compound, space group, theory, imaginary permittivity ε″ at 633 nm
Ca3Sn2Ga4, C2/m, ML-r2SCAN meta-GGA, 27
Ga16Sn8Sb7Au7, I4mm, ML-r2SCAN meta-GGA, 29
Al4Pd2Sn3, C2/m, ML-r2SCAN meta-GGA, 29
LaZr2Ga3Ge2Pt, R3m, ML-r2SCAN meta-GGA, 22
CaAgAuSn, F-43m, ML-r2SCAN meta-GGA, 19
Sc2NiPdGa4, Amm2, ML-r2SCAN meta-GGA, 20
Ba2AgBi6, P-3m1, ML-r2SCAN meta-GGA, 18
Sn4MgIn12, Im-3m, ML-r2SCAN meta-GGA, 21
Ti2Bi3Te2O2, I4/mcm, ML-r2SCAN meta-GGA, 20
SrTi3Bi4, Fmmm, ML-r²SCAN+rVV10, 20
YHf2N3, Immm, ML-r2SCAN meta-GGA, 1
LaPd4Cu, P-6m2, ML-r2SCAN meta-GGA, 23